| Compound | Functional | Remark | Work of separation [J/m²] |
|---|---|---|---|
| TaN(101̄0) (P6̄m2) grown on BaB₂O₄(112̄0) | ML-r2SCAN+rVV10 | this method failed a lab check | 0.80 |
| Al(100) grown on Cu₂HgGeS₄(001) | ML-r2SCAN+rVV10 | this method failed a lab check | 1.00 |
| Pnma SrGd2O4(001) on P63/mmc BaAgSb(10-10) | ML-r2SCAN+rVV10 | this method failed a lab check | 0.63 |
| Fm-3m NaCl(100) on P4/nmm PrOBr(001) | ML-r2SCAN+rVV10 | this method failed a lab check | 0.25 |
| P63/mmc NiSb(0001) on P63mc ZnS(10-10) [4H polytype] | ML-r2SCAN+rVV10 | this method failed a lab check | 1.60 |
| BaSe(100) grown on tetragonal YSi₂(001), lattice match 2 | ML-r2SCAN+rVV10 | this method failed a lab check | 0.59 |
| Tl(0001) grown on BaSi₂O₅(100) | ML-r2SCAN+rVV10 | this method failed a lab check | 0.36 |
| VN(100) grown on trigonal GeO₂(101̄0) | ML-r2SCAN+rVV10 | this method failed a lab check | 2.17 |
| Al(100) grown on LaGaO₃(110) | ML-r2SCAN+rVV10 | this method failed a lab check | 1.47 |
| NiSb(101̄1) grown on hexagonal CdS(101̄0) | ML-r2SCAN+rVV10 | this method failed a lab check | 1.16 |
| CaTa₄O₁₁(101̄2) grown on Cu₂HgSiTe₄(001) | ML-r2SCAN+rVV10 | this method failed a lab check | 0.57 |
| I4/mmm In(101) on Cc Ga2Se3(010) | ML-r2SCAN+rVV10 | this method failed a lab check | 0.59 |
| ZrS(001) grown on MgWO₄(010) | ML-r2SCAN+rVV10 | this method failed a lab check | 0.59 |
| Ni₂In₃(011̄1) grown on Sr₃SiO₅(101) | ML-r2SCAN+rVV10 | this method failed a lab check | 1.07 |
| Pnma PdGe(011) on Fm-3m NaI(100) | ML-r2SCAN+rVV10 | this method failed a lab check | 0.35 |
| P42/mnm TiO2(100) on Pbcm PbO(100) | ML-r2SCAN+rVV10 | this method failed a lab check | 0.28 |
| TbHg(100) grown on 1T'-MoTe₂(001) | ML-r2SCAN+rVV10 | this method failed a lab check | 1.91 |
| Fm-3m La(100) on P42/mnm TiO2(100) | ML-r2SCAN+rVV10 | this method failed a lab check | 2.20 |
| ZrW₂(110) grown on hexagonal BN(0001) | ML-r2SCAN+rVV10 | this method failed a lab check | 0.77 |
| AlB2-type YSi₂(101̄0) grown on Ba₂MgWO₆(100), lattice match 2 | ML-r2SCAN+rVV10 | this method failed a lab check | 1.43 |
| AlGaAs₂(001) [zincblende (100)] grown on BP(100) | ML-r2SCAN+rVV10 | this method failed a lab check | 1.93 |
| Li(111) grown on BaMg₂Sb₂(0001) | ML-r2SCAN+rVV10 | this method failed a lab check | 1.03 |
| Pd₃B(001) grown on NbO(110) | ML-r2SCAN+rVV10 | this method failed a lab check | 2.74 |
| Pm-3m HfIr3(111) on Fddd TiGe2(111) | ML-r2SCAN+rVV10 | this method failed a lab check | 3.75 |